Neural-network predictions for known or invented materials (not first-principles results).

When amorphous P51Zr20Pb19Si10 oxide is calculated with ML-r2SCAN+rVV10 (remark: a learned potential made the glass), the tensile modulus is 52 GPa. When C16H20ZnN14S2 (space group No. 2) is calculated with ML-HSE06, the estimated band gap is 4.6 eV. When CaB4O6F2 (space group No. 4) is calculated with ML-HSE06, the estimated band gap is 8.3 eV. We ran ML-r2SCAN on the (102) surface of ordered InSb0.25P0.75 (space group No. 121) and found that its r²SCAN ΔE_ads(F) is -0.4 eV. We ran ML-r2SCAN+rVV10 on the interface between CuZn (110) and IrO2 (101) (remark: this method failed a lab check) and found that its separation work is 2.4 J/m^2. We ran ML-r2SCAN on Al with In in solid solution (850 K) and found that its grain boundary segregation free energy is -0.5 eV. When the (100) surface of Bi2PdMn2 (space group No. 12) is calculated with an ML model of the study of adsorption in HSE06+D4 (starting from r2SCAN's structures), the energy of adsorption of hydrogen from D4-corrected HSE06 is 0.1 eV. When ordered CsGdSe0.5S1.5 (space group No. 65) is calculated with ML-r2SCAN+rVV10, the me* is 0.6 mₑ. When a dilute Ti solute in Bi (space group C2/m) is calculated with ML-r2SCAN+rVV10, the E_sol relative to the pure solute element is 0.8 eV. We ran ML-r2SCAN on NiTiPdO4 (space group Imma) and found that its plasma frequency is 1.0 eV. When Ti3Cu2Sc2 (space group No. 12) is calculated with ML-r2SCAN, the compression modulus is 95 GPa. We ran ML-r2SCAN+rVV10 on a neutral vacant Sn site in Sn7GaNa (space group No. 215) (Sn-rich conditions) and found that its formation energy E_f is 1.5 eV.